ML-r²SCAN predicts that GdBiZr₆O₁₆ (space group I4̄m2) has a Debye temperature of the mean phonon frequency of 668 K.
ML-r²SCAN gives Li7Ag32InF40 (space group P-4) a Debye temperature of the mean phonon frequency of 354 K.
ML-r²SCAN predicts that CsCo(CN)₂Cl (space group I4/mmm) has a Debye temperature of the mean phonon frequency of 826 K.
ML-r²SCAN predicts that GdCu3O3 (space group P-4) has a Debye temperature of the mean phonon frequency of 496 K.
ML-r²SCAN predicts that CoMo₆HS₈O₆ (space group Pmn2₁) has a Debye temperature of the mean phonon frequency of 728 K.
ML-r²SCAN predicts that AuAlN₂ (space group I4̄2d) has a Debye temperature of the mean phonon frequency of 795 K.
ML-r²SCAN predicts that Lu₆Ge₄O₁₇ (space group P2/c) has a Debye temperature of the mean phonon frequency of 700 K.
ML-r²SCAN predicts that CaAgBiF₆ (space group P4₂nm) has a Debye temperature of the mean phonon frequency of 380 K.
ML-r²SCAN predicts that Ba2NiN2 (space group I4/mmm) has a Debye temperature of the mean phonon frequency of 428 K.
ML-r2SCAN+rVV10 gives Ca₅SeS₄ (space group R3m) a Debye temperature of the mean phonon frequency of 363 K.
ML-r²SCAN gives SrGeN₂ (space group C2/c) a Debye temperature of the mean phonon frequency of 670 K.
ML-r2SCAN+rVV10 gives Ca₃Cd₈HgSe₁₂ (space group P4̄3m) a Debye temperature of the mean phonon frequency of 241 K.